Estimated by a model fitted to DFT

Ruddlesden-Popper Ba2ZrS4(001) on top of scheelite-type ZrGeO4(001)
functional: ML-r²SCAN+rVV10
separation work: 0.8 J/m²

hexagonal Pt2B(10-10) on top of hexagonal Ru(0001)
functional: ML-r²SCAN+rVV10
separation work: 4.3 J/m²

cubic NbC(100) on top of hexagonal Ba4Ta2O9(10-10)
functional: ML-r²SCAN+rVV10
remark: this method failed a lab check: work of separation
separation work: 0.5 J/m²

orthorhombic SrNbO3(010) on top of cubic C(100)
functional: ML-r²SCAN+rVV10
remark: this method failed a lab check: work of separation
separation work: 4 J/m²

WC-type MoP(10-10) on top of orthorhombic AlInN2(010) [wurtzite (10-10)]
functional: ML-r²SCAN+rVV10
remark: this method failed a lab check: work of separation
separation work: 1.9 J/m²

Fd-3m Ti2C(100) on P63/mmc Mg(10-10)
functional: ML-r²SCAN+rVV10
separation work: 1.9 J/m²

marcasite-type CuSe2(001) on top of MoSi2-type TaNi2(110)
functional: ML-r²SCAN+rVV10
separation work: 3.2 J/m²

rock-salt TbAs(100) on top of cubic CaSe(100)
functional: ML-r²SCAN+rVV10
remark: this method failed a lab check: work of separation
separation work: 1.2 J/m²

fluorite-type PtIn2(110) on top of orthorhombic CaBr2(110)
functional: ML-r²SCAN+rVV10
remark: this method failed a lab check: work of separation
separation work: 0.3 J/m²

cubic HfRu(100) on top of cementite-type Cr3C(011)
functional: ML-r²SCAN+rVV10
separation work: 5.1 J/m²

Cmcm ZrSi2(010) on Pnma SrSnO3(010)
functional: ML-r²SCAN+rVV10
remark: this method failed a lab check: work of separation
separation work: 2.9 J/m²

CuPd(110) on top of B-terminated ReB2(0001)
functional: ML-r²SCAN+rVV10
remark: this method has passed no lab check, and failed one on pairs that react
ideal work of separation (W_sep): 3 J/m²